These calculated values have been blurred a little, so none is exact.

The approximate hybrid DFT (HSE06) prediction for the binding energy E_b for neutral defects (positive if bound) of a complex of aluminum incorporated on the silicon sublattice and carbon incorporated on the silicon sublattice in alpha-quartz silicon dioxide (P3221) is 1.5 eV.
The approximate hybrid DFT (HSE06) result for the binding energy E_b for neutral defects (positive if bound) of a complex of magnesium incorporated on the silicon sublattice and antisite silicon on the nitrogen sublattice in β-silicon nitride (P63/m) is about 5.62 eV.
For Ge on Al's site next to Zn on Al's site in alpha-Al2O3 (R-3c), the binding energy E_b for neutral defects (positive if bound) expected from approximate hybrid DFT (HSE06) is about 5.79 eV.
In the case of Zn on In's site next to Zn on In's site in zinc-blende InP (F-43m) (remark: the host may rearrange around Zn_In–Zn_In(0)), the binding energy E_b for neutral defects (positive if bound) from approximate hybrid DFT (HSE06) is about 0.46 eV.
Our approximate hybrid DFT (HSE06) estimate of the binding energy E_b for neutral defects (positive if bound) for a complex of boron incorporated on the silicon sublattice and a hydrogen interstitial in β-silicon nitride (P63/m) is about 4.00 eV.
System: a complex of silver incorporated on the cadmium sublattice and indium incorporated on the cadmium sublattice in cadmium telluride (CdTe); functional: approximate hybrid DFT (HSE06); binding energy E_b for neutral defects (positive if bound): 1.6 eV.
In the case of Li on Al's site next to interstitial H in wurtzite AlN (P63mc), the binding energy E_b for neutral defects (positive if bound) from approximate hybrid DFT (HSE06) is 5.30 eV.
[approximate hybrid DFT (HSE06)] The binding energy E_b for neutral defects (positive if bound) for Ga on Si's site next to interstitial Si in diamond cubic Si (Fd-3m) (remark: Ga_Si–Si_i(+1) has rearranged away from the named sites) is 2.38 eV.
If approximate hybrid DFT (HSE06) is used for a complex of fluorine incorporated on the oxygen sublattice and sulfur incorporated on the oxygen sublattice in low quartz (silicon dioxide) (remark: the host may rearrange around F_O(0)), the resulting binding energy E_b for neutral defects (positive if bound) is 0.23 eV.
Applied to a complex of a hydrogen interstitial and a hydrogen interstitial in 4H-silicon carbide (P63mc), approximate hybrid DFT (HSE06) gives the binding energy E_b for neutral defects (positive if bound) as 3.26 eV.
